Values estimated by a neural network for possibly hypothetical materials

Q: What does ML-r2SCAN+rVV10 give for ML SnSe on a HfSiS electrode?
A: The unrelaxed work of separation W_sep is 0.38 J m⁻².

Task: estimate the ML-DFT-r2SCAN result for Li2ZnSiSe4 [Pmn21].
Answer: Tr(κL)/3 of the isotopically pure material at room temperature (BTE, r2SCAN functional) 6.4 W m-1 K-1